Calculated results with some random noise added

{"compound": "hexagonal La2O3", "space_group": "P-3m1", "system": "Al_La-Sr_La pair", "method": "approximate HSE06", "remark": "the host may rearrange around Al_La–Sr_La(+1)", "energy gain upon Al_La(+1) + Sr_La(0) → Al_La–Sr_La(+1) [eV]": 0.45}
{"compound": "monoclinic HfO2", "system": "Ti_Hf-O_i complex", "method": "approximate HSE06", "fixed-charge binding energy for Ti_Hf(0) + O_i(-2) → Ti_Hf–O_i(-2) [eV]": 0.01}
{"compound": "monoclinic Ga2O3", "system": "complex of carbon on the oxygen site and magnesium replacing a gallium atom", "method": "approximate HSE06", "stabilization energy of the pair in C_O(0) + Mg_Ga(-1) → C_O–Mg_Ga(-1) [eV]": -1.15}
{"compound": "α-quartz SiO2", "system": "nearest-neighbor pair of S substituting for O and a Mg atom occupying a Si site", "method": "approximate HSE06", "Fermi-level-dependent binding energy at the conduction band's bottom [eV]": 0.8}
{"compound": "diamond-cubic Ge", "space_group": "Fd-3m", "system": "B on Ge's site next to C on Ge's site", "method": "approximate HSE06", "Fermi-level-dependent binding energy at the conduction band's bottom [eV]": -0.37}
{"compound": "sapphire (Al2O3)", "system": "one Ge atom in place of a host Al atom with an empty Al lattice site as its nearest neighbour", "method": "approximate HSE06", "remark": "Ge_Al–v_Al can rearrange into a lower defect; v_Al can rearrange into a lower defect", "energy lowering upon pairing, Ge_Al(+1) + v_Al(-2) → Ge_Al–v_Al(-1) [eV]": 1.54}
{"compound": "4H-SiC", "system": "complex of Mg occupying one Si site and C on the Si sublattice at nearest-neighbour separation", "method": "approximate HSE06", "binding energy of the neutral pair [eV]": 0.8}
{"compound": "wurtzite ZnO", "system": "H interstitial and the Al-on-Zn substitution on neighbouring sites", "method": "approximate HSE06", "binding energy in the neutral charge state [eV]": -0.17}
{"compound": "diamond cubic Si", "system": "C_Si-Cu_i complex", "method": "approximate HSE06", "binding energy (positive if they attract) (Fermi level at the valence band's top) [eV]": 0.4}
{"compound": "α-GaN", "system": "Be in place of one Ga atom paired with Mn at a Ga site", "method": "approximate HSE06", "binding energy (positive if they attract) (Be_Ga(-1) + Mn_Ga(-1) → Be_Ga–Mn_Ga(-2)) [eV]": -0.29}
{"compound": "hafnon, HfSiO4", "system": "empty O lattice site with a vacant Hf site as its nearest neighbour", "method": "approximate HSE06", "remark": "v_Hf–v_O(-4) may not be converged; v_Hf(-4) may not be converged", "binding energy (positive if they attract) (v_Hf(-4) + v_O(0) → v_Hf–v_O(-4)) [eV]": 1.07}
{"compound": "cubic CdTe", "system": "Na replacing a Cd atom paired with a V_Te vacancy", "method": "approximate HSE06", "complex binding energy for total charge -1 [eV]": 0.09}